Values estimated by a neural network for materials that may not exist (not simulated directly):

We ran ML-r2SCAN shifted to the HSE06 gap on ZnLiKH₄ in #11 and found that its direct absorption at 589 nm is 0.0 per μm. We ran ML-r2SCAN+rVV10 shifted to the HSE06 gap on InTlK₂H₆ in #225 and found that its direct absorption at 589 nm is 0.1 per μm. We ran ML-r2SCAN shifted to the HSE06 gap on Cr₅Ho₃RbK₃S₁₄ in #2 and found that its direct absorption at 589 nm is 0.1 per μm. We ran ML-r2SCAN+rVV10 shifted to the HSE06 gap on AgGeSbTe₃ in #156 and found that its direct absorption at 589 nm is 86.6 per μm. We ran ML-r2SCAN+rVV10 shifted to the HSE06 gap on NbOBr₃ in #113 and found that its direct absorption at 589 nm is 0.0 per μm. When Ni₄H₂O₃ in #12 is calculated with ML-r2SCAN+rVV10 shifted to the HSE06 gap, the direct absorption at 589 nm is 0.0 per μm. When CuYOSe in #129 is calculated with ML-r2SCAN shifted to the HSE06 gap, the direct absorption at 589 nm is 0.0 per μm. We ran ML-r2SCAN+rVV10 shifted to the HSE06 gap on RhAlCl6 in C2 and found that its direct absorption at 589 nm is 0.0 per μm. When AlGaMgSe₄ in #82 is calculated with ML-r2SCAN+rVV10 shifted to the HSE06 gap, the direct absorption at 589 nm is 0.0 per μm. We ran ML-r2SCAN shifted to the HSE06 gap on Cs₂U₂O₁₆Cr₃ in #113 and found that its direct absorption at 589 nm is 0.0 per μm. We ran ML-r2SCAN shifted to the HSE06 gap on Ho2O2(CN2) in P-3m1 and found that its direct absorption at 589 nm is 0.0 per μm. We ran ML-r2SCAN shifted to the HSE06 gap on HfCuYS₄ in #74 and found that its direct absorption at 589 nm is 5.9 per μm.